Q: What does ML-r2SCAN give for a neutral O vacancy in Ra2MgWO6 in Fm-3m (O-rich)?
A: The formation energy E_f is 6.25 eV.

Task: estimate the ML-r2SCAN+U result for a neutral iron vacancy in Na6FeF8 (sodium iron fluoride) in Immm (Fe-rich chemical potentials).
Answer: formation energy E_f 2.36 eV

Task: estimate the ML-r2SCAN result for a neutral Pd vacancy in TlMoPd3Rh3S14 in P21/c (Pd-rich).
Answer: formation energy E_f 1.95 eV

Task: estimate the ML-r2SCAN result for a neutral titanium vacancy in Ti9In4C6 (titanium indium carbide) in R-3m (Ti-rich chemical potentials).
Answer: formation energy E_f 4.40 eV

Task: estimate the ML-r2SCAN result for a neutral palladium vacancy in Pd-Mn-Al compound PdMnAl2 in Cmcm (Pd-rich chemical potentials).
Answer: formation energy E_f 2.37 eV

Task: estimate the ML-r2SCAN result for a neutral magnesium vacancy in Nb3Mg3N (niobium magnesium nitride) in Fd-3m (Mg-rich chemical potentials).
Answer: formation energy E_f 1.56 eV

Task: estimate the ML-r2SCAN result for a neutral oxygen vacancy in Sr2Lu2O5 (strontium lutetium oxide) in C2/m (O-rich chemical potentials).
Answer: formation energy E_f 6.76 eV

Task: estimate the ML-r2SCAN+rVV10 result for a neutral europium vacancy in Eu3GaP3 (europium gallium phosphide) in P21/c (Eu-rich chemical potentials).
Answer: formation energy E_f 2.93 eV